Surrogate-model predictions for possibly hypothetical materials (not first-principles results)

Calculations on a neutral Ti vacancy in Zn3TiCu2 in Fd-3m (Ti-rich) with ML-r²SCAN yield a defect formation energy of 2.04 eV.
Calculations on C in Al at 700 K with ML-r²SCAN yield a grain boundary segregation free energy of -0.46 eV.
With ML-r²SCAN+rVV10, we obtain for 2L-ScSe₃ (remark: this method failed a lab check) a work of separation W_sep of 0.380 J/m².
With ML-r²SCAN+rVV10 with HSE06 band edges, we obtain for orthorhombic lanthanum yttrium oxide (100) on a FePSe₄(0001) [P3₁21] substrate a valence band offset Ev(film) − Ev(substrate) of -0.81 eV.